- Yb-123 (Ba$_2$YbCu$_3$O$_7$), neutral vacancy on the O sublattice (V$_{\mathrm{O}}$), O-rich: ML-DFT-r2SCAN ΔE$_f$ 1.07 eV
- β-Al$_{0.5}$In$_{0.25}$Ga$_{1.25}$O$_3$/β-Al$_{1.25}$In$_{0.5}$Ga$_{0.25}$O$_3$, pseudomorphic on β-Al$_{0.75}$Ga$_{1.25}$O$_3$(001): an ML model of a dielectric-dependent hybrid + SOC (remark: this method failed a lab check) valence band offset of β-Al$_{0.5}$In$_{0.25}$Ga$_{1.25}$O$_3$ with respect to β-Al$_{1.25}$In$_{0.5}$Ga$_{0.25}$O$_3$ 0.14 eV